Machine-learning estimates, not calculations

- film of B2 PrCd(100) on NaCl-type PaN(100): ML-r2SCAN+rVV10 interface separation energy 1.84 J/m2
- Pm-3m TiRu(100) on Pmc21 ScAlN2(010) [wurtzite (10-10)]: ML-r2SCAN+rVV10 (remark: this method failed a lab check: work of separation) interface separation energy 2.48 J/m2
- film of rhombohedral NiS(02-21) on trigonal SrMg2N2(10-11): ML-r2SCAN+rVV10 (remark: this method failed a lab check: work of separation) interface separation energy 1.09 J/m2
- Pnma Ni2Si(001) on P42/mnm MoO2(001): ML-r2SCAN+rVV10 interface separation energy 2.2 J/m2
- Cu3Au(111)/In2O3(0001) (corundum structure) stack: ML-r2SCAN+rVV10 (remark: this method failed a lab check: a work of adhesion's change between two substrates) work of interfacial separation per unit area 2.22 J/m2
- film of CsCl-type YbPd(110) on cubic Co2MnSi(110): ML-r2SCAN+rVV10 interface separation energy 2.73 J/m2
- Pnma FeB(210) on Im-3m W(110): ML-r2SCAN+rVV10 interface separation energy 4.68 J/m2
- film of ζ-Fe2N-type W2C(010) on cubic YMg(110): ML-r2SCAN+rVV10 interface separation energy 3.79 J/m2
- film of orthorhombic CoB(001) on hexagonal Ta2AlC(0001): ML-r2SCAN+rVV10 interface separation energy 6.57 J/m2
- film of tetragonal Pd4S(001) on β-TeO3(01-12): ML-r2SCAN+rVV10 (remark: this method failed a lab check: work of separation) interface separation energy 2.74 J/m2